Surrogate-model predictions

ML-HSE06 run on monoclinic HfO2 (P21/c), single H interstitial immediately neighbouring Li at a site normally held by Hf finished: binding energy (Fermi level at the host's own trapped hole's level) = 0.14 eV
ML-HSE06 run on hafnon, HfSiO4, In_Si-P_Si pair finished: binding energy (positive if they attract) (In_Si(-1) + P_Si(-1) → In_Si–P_Si(-2)) = 0.03 eV
ML-HSE06 run on alpha-Al2O3 (R-3c), Sc-on-Al substitution paired with Mg substituting for Al at nearest-neighbour distance (remark: shallow levels aren't counted) finished: transition level above valence band (0/-1) = 0.89 eV
ML-predicted HSE06 run on InGaZnO4 (P2/m), Hf on the In sublattice immediately neighbouring Hf on the Zn sublattice, an ordered alloy finished: binding energy of the neutral pair = -0.29 eV
ML-predicted HSE06 run on β-Si3N4, vacant nitrogen site next to a nitrogen vacancy (remark: shallow levels aren't counted) finished: ε(+2/0) referenced to the valence band edge = 1.93 eV
ML-HSE06 run on bixbyite In2O3, complex of substitutional hafnium on the indium sublattice and a Re_In substitution finished: Fermi-level-dependent binding energy at the host's own trapped hole's level = -1.31 eV
ML-estimated HSE06 run on h-BN (P63/mmc), Re on B's site next to a vacancy of N finished: binding energy of the neutral pair = 4.85 eV
estimated HSE06 run on BAs (F-43m), mobile interstitial Hf, q = +4, zinc-blende finished: kinetic barrier to long-range diffusion = 2.76 eV
ML-r2SCAN run on garnet Y3Al5O12, As interstitial in charge state +5 finished: long-range migration barrier = 1.88 eV
surrogate HSE06 run on monoclinic ZrO2, Nb-on-Zr substitution adjacent to substitutional In on the Zr site finished: stabilization energy of the pair in In_Zr(-1) + Nb_Zr(0) → In_Zr–Nb_Zr(-1) = 0.07 eV
ML-HSE06 run on α-GaN, Se on the N sublattice adjacent to interstitial Ga finished: defect-pair binding energy for Se_N(+1) + Ga_i(+3) → Se_N–Ga_i(+4) = -1.31 eV
surrogate HSE06 run on Hf0.5Zr0.5O2 in hafnia's polar orthorhombic form, with Hf and Zr in alternate (001) planes, nearest-neighbor pair of an extra, interstitial chromium atom and silicon at a hafnium site (remark: shallow levels aren't counted) finished: +4/+3 level relative to the VBM = 1.59 eV